crystal, space group, case, theory, remark, defect formation enthalpy with the Fermi energy at midgap [eV]
BaSc₂O₄, No. 62, "point defect Sr(Ba), defect formation energy minimized over growth conditions", ML-r2SCAN with HSE06 band edges, further charges may be stable, -0.1